These calculated values have been blurred a little, so none is exact.

Estimated energy barrier for three-dimensional migration for interstitial copper (Cuᵢ) diffusion in fluorite-type calcium difluoride (singly positive) (approximate DFT (r2SCAN)): 1.4 eV.
Density functional theory with approximate DFT (r2SCAN) puts the barrier to migration in the [0 0 1] direction for interstitial arsenic (Asᵢ) diffusion in β-trisilicon tetranitride (singly negative) at about 0.2 eV.
What does approximate hybrid DFT (HSE06) give for the barrier to migration in the [0 0 1] direction of interstitial tungsten (Wᵢ) diffusion in polar orthorhombic hafnium(IV) oxide (net charge +6)? about 2.2 eV.
For interstitial molybdenum (Moᵢ) diffusion in rutile germanium(IV) oxide (doubly positive, unpaired electrons: 2), the approximate DFT (r2SCAN) barrier to migration in the [0 0 1] direction is 2.0 eV.
The approximate DFT (r2SCAN) result for the energy barrier for three-dimensional migration of interstitial ruthenium (Ruᵢ) diffusion in tetragonal strontium titanium trioxide (net charge +4, unpaired electrons: 2) (remark: The search reached its limit of time before it had tried every likely hop, so a lower path is likelier than usual; The test that the top is a first-order saddle didn't settle) is about 0.01 eV.
Property: energy barrier for three-dimensional migration; system: migration of the Cl_O–V_O pair in rutile germanium(IV) oxide (singly positive); approximate hybrid DFT (HSE06) value: about 4.3 eV.
For interstitial arsenic (Asᵢ) diffusion in zinc-blende gallium monophosphide (singly positive), the approximate DFT (r2SCAN) energy barrier for three-dimensional migration is about 0.33 eV.
If you need the migration barrier within the (0 0 1) plane for interstitial beryllium (Beᵢ) diffusion in wurtzite zinc monoxide (doubly positive), approximate hybrid DFT (HSE06) gives 1.1 eV.
At the approximate DFT (r2SCAN) level, the energy barrier for three-dimensional migration for migration of the Nb_Zr–V_Zr pair in rock-salt zirconium(III) nitride is 4.8 eV.
At the approximate DFT (r2SCAN) level, the migration barrier within the (0 0 1) plane for Cr migration by the interstitial mechanism in BN (P63/mmc, hexagonal, charge 0) (remark: At the highest saddle the closed shell isn't the lowest electronic state; If the spin changes on the way, to 4 unpaired electrons, the barrier in r2SCAN could be as low as 0.35 eV; If the spin changes on the way, to 4 unpaired electrons, the barrier in HSE06 could be as low as 0.19 eV; If the spin changes on the way, to 2 unpaired electrons, the barrier in r2SCAN in the smaller cell could be as low as 1.31 eV) is 1.72 eV.
What does approximate DFT (r2SCAN) give for the migration barrier within the (0 0 1) plane of interstitial tungsten (Wᵢ) diffusion in rhombohedral yttrium oxide fluoride (net charge +6) (remark: r2SCAN's barrier changed by -1.82 eV from the smaller supercell to the larger, so it may not be converged in the cell's size; In r2SCAN another form that isn't compact lies up to 0.2 eV below the one that the barrier counts from; In r2SCAN the search met a form with two or more host atoms on other elements' sites, 4.0 eV under the path's top; The r2SCAN search in 96 sites also met a path whose top is at only about 1.3 eV; The lowest form's or the saddle's largest moves, in the smaller cell and then in HSE06, add up to over 0.8 Å, so HSE06's value is less sure)? about 1.10 eV.
The energy barrier for three-dimensional migration that approximate DFT (r2SCAN) assigns to interstitial zirconium (Zrᵢ) diffusion in rhombohedral lanthanum aluminium oxide (net charge +4) (remark: In r2SCAN a form with the displaced host atom further from the guest, or the host further rearranged, lies up to 0.5 eV below the lowest compact form) is about 2.9 eV.
Question: For interstitial zinc (Znᵢ) diffusion in zinc-blende gallium monoarsenide (net charge 0), what is the energy barrier for three-dimensional migration in approximate hybrid DFT (HSE06)? Answer: about 1.3 eV.
The value we adopt for the approximate DFT (r2SCAN) energy barrier for three-dimensional migration of interstitial phosphorus (Pᵢ) diffusion in wurtzite beryllium monoxide (singly negative) is about 0.80 eV.
For the energy barrier for three-dimensional migration for migration of the Pt_Nb–V_Nb pair in bcc columbium, the approximate DFT (r2SCAN) value is about 1.5 eV.
Approximate hybrid DFT (HSE06) | interstitial silicon (Siᵢ) diffusion in hexagonal lanthanum sesquioxide (net charge +4) (remark: The lowest form's or the saddle's largest moves, in the smaller cell and then in HSE06, add up to over 0.8 Å, so HSE06's value is less sure) | migration barrier within the (0 0 1) plane | 3.03 eV
Within the approximate DFT (r2SCAN) approximation, the migration barrier within the (0 0 1) plane for F migration by the interstitial mechanism in BeO (P63mc, wurtzite, charge -1) takes the value 0.53 eV.
